Predictions of a model fitted to DFT for real and hypothetical materials:

## trigonal La2O3 (01-11)/InSiTe3 (0001)
ML-r2SCAN+rVV10 results
remark: this method failed a lab check
work of separation (WoS): 0.35 J/m^2

## P63/m Ti3Se4(10-10) on Pnma Bi2S3(100)
ML-r2SCAN+rVV10 results
remark: this method failed a lab check
work of separation (WoS): 1.12 J/m^2

## tetragonal BaTiO3 (100)/CuRhO2 (01-12)
ML-r2SCAN+rVV10 results
remark: this method failed a lab check
work of separation (WoS): 1.80 J/m^2

## SnS2 (0001)/SrMg2Bi2 (10-11)
ML-r2SCAN+rVV10 results
remark: this method failed a lab check
work of separation (WoS): 0.44 J/m^2

## P21/c ZnAs2(100) on Fm-3m YSe(100)
ML-r2SCAN+rVV10 results
remark: this method failed a lab check
work of separation (WoS): 0.99 J/m^2

## Ba3V2O8 (0001)/V2O5 (001)
ML-r2SCAN+rVV10 results
remark: this method failed a lab check
work of separation (WoS): 0.39 J/m^2

## NaBr (110)/RbHgF3 (100)
ML-r2SCAN+rVV10 results
remark: this method failed a lab check
work of separation (WoS): 0.93 J/m^2

## P6/mmm HfB2(0001) on Fm-3m CaTe(100)
ML-r2SCAN+rVV10 results
remark: this method failed a lab check
work of separation (WoS): 1.48 J/m^2

## ZrNi3 (10-11)/WSi2 (001)
ML-r2SCAN+rVV10 results
remark: this method failed a lab check
work of separation (WoS): 4.74 J/m^2

## Ba3GeO (010)/cubic HfO2 (111)
ML-r2SCAN+rVV10 results
remark: this method failed a lab check
work of separation (WoS): 0.84 J/m^2

## Fdd2 PdF4(110) on Fd-3m Si(111), fit 2
ML-r2SCAN+rVV10 results
remark: this method failed a lab check
work of separation (WoS): 4.75 J/m^2

## AgGaTe2 (103)/SnF4 (001)
ML-r2SCAN+rVV10 results
remark: this method failed a lab check
work of separation (WoS): 0.33 J/m^2

## Cmcm YGe3(001) on P-4m2 AlInP2(100) [zincblende (110)]
ML-r2SCAN+rVV10 results
remark: this method failed a lab check
work of separation (WoS): 1.17 J/m^2

## TeO2 (110)/Lu2O3 (110)
ML-r2SCAN+rVV10 results
remark: this method failed a lab check
work of separation (WoS): 1.63 J/m^2

## Au (100)/CoGa (110)
ML-r2SCAN+rVV10 results
remark: this method failed a lab check
work of separation (WoS): 2.79 J/m^2

## Al5C3N (0001)/NbB (001), coincidence cell 4
ML-r2SCAN+rVV10 results
remark: this method failed a lab check
work of separation (WoS): 2.28 J/m^2

## CaO2 (001)/MgO (100), coincidence cell 2
ML-r2SCAN+rVV10 results
remark: this method failed a lab check
work of separation (WoS): 0.50 J/m^2

## MgGeAs2 (100)/RbDyO2 (0001)
ML-r2SCAN+rVV10 results
remark: this method failed a lab check
work of separation (WoS): 0.32 J/m^2

## Zr2InN (0001)/MgCu2 (111)
ML-r2SCAN+rVV10 results
remark: this method failed a lab check
work of separation (WoS): 3.92 J/m^2

## Ta2Se (001)/bcc W (110), coincidence cell 4
ML-r2SCAN+rVV10 results
remark: this method failed a lab check
work of separation (WoS): 1.57 J/m^2

## Ru7B3 (11-20)/Mg2V2O7 (001)
ML-r2SCAN+rVV10 results
remark: this method failed a lab check
work of separation (WoS): 1.51 J/m^2

## SiGe (110)/monoclinic BiVO4 (11-1), coincidence cell 2
ML-r2SCAN+rVV10 results
remark: this method failed a lab check
work of separation (WoS): 1.12 J/m^2

## Li2CeN2 (0001)/NaF (100)
ML-r2SCAN+rVV10 results
remark: this method failed a lab check
work of separation (WoS): 0.47 J/m^2

## Dy (10-10)/ZrS (001)
ML-r2SCAN+rVV10 results
remark: this method failed a lab check
work of separation (WoS): 1.80 J/m^2

## Sc5Ge3 (10-10)/HoNiSb (100)
ML-r2SCAN+rVV10 results
remark: this method failed a lab check
work of separation (WoS): 2.47 J/m^2

## Pm-3m BaNbO3(110) on P-3m1 TiS2(0001)
ML-r2SCAN+rVV10 results
remark: this method failed a lab check
work of separation (WoS): 1.30 J/m^2

## Ti5Si3 (10-10)/TiNiSn (110), coincidence cell 2
ML-r2SCAN+rVV10 results
remark: this method failed a lab check
work of separation (WoS): 3.80 J/m^2

## MgSe2 (100)/AlSb (110)
ML-r2SCAN+rVV10 results
remark: this method failed a lab check
work of separation (WoS): 0.68 J/m^2

## Fm-3m CaO(100) on Fm-3m PbSe(100)
ML-r2SCAN+rVV10 results
remark: this method failed a lab check
work of separation (WoS): 0.54 J/m^2

## P-4m2 Ga2AsP(100) [zincblende (110)] on R-3m NaHoS2(10-14), fit 3
ML-r2SCAN+rVV10 results
remark: this method failed a lab check
work of separation (WoS): 0.70 J/m^2

## GeAsSe (001)/Sr3Ti2O7 (001)
ML-r2SCAN+rVV10 results
remark: this method failed a lab check
work of separation (WoS): 0.34 J/m^2

## TiSi2 (010) [Cmcm]/MoSe2 (0001)
ML-r2SCAN+rVV10 results
remark: this method failed a lab check
work of separation (WoS): 1.04 J/m^2